Machine-learning estimates, not calculations

| Compound | System | Functional | Migration barrier [eV] |
|---|---|---|---|
| 4H-silicon carbide | Va_Si-mediated Mn_Si diffusion, 3+ charge state | ML-DFT-r2SCAN | 5.24 |